Properties predicted by machine learning for materials that may not exist:

[ML-DFT (r2SCAN)] Ba2Ca(O2)3 (space group C2/c): formation energy = -2.10 eV per atom
[ML-DFT (r2SCAN)] WSO6 (space group Pc), (0 1 0)-oriented surface: ionisation energy = 8.99 eV
[an ML model of a dielectric-dependent hybrid + SOC] PbHfO3/KSbO3 heterojunction, strained to SmScO3 (001) (remark: this method failed a lab check): conduction band offset of KSbO3 with respect to PbHfO3 = -2.92 eV
[ML-DFT (r2SCAN)] InSr5 (space group Cmcm): bulk modulus B = 14.5 GPa
[ML-r²SCAN+rVV10] ZrMg4N4 (space group Cmcm): shear modulus μ = 63 GPa
[ML-r²SCAN+U] Ba2PoMoO6 (space group P2_1/c) (remark: without LO-TO splitting): highest phonon wavenumber at q = 0 (without LO–TO splitting) = 706 cm^-1
[ML-DFT (r2SCAN)] Ni6AlSc12 (space group Im-3): formation energy = -0.34 eV per atom
[ML-hybrid DFT (HSE06)] Li3MgTaO5 (space group P-1), (010) surface, from the bulk band edges: ionisation energy = 6.92 eV